{"compound": "orthorhombic IrTi₃", "space_group": "Immm, No. 71", "method": "ML-DFT-r2SCAN", "colour CIELAB (L*)": 81.3}
{"compound": "orthorhombic LiYSe₂", "space_group": "P2₁2₁2₁, No. 19", "system": "300 K", "method": "ML-DFT-r2SCAN", "frequency below which heat is carried (50%) [cm-1]": 40.9}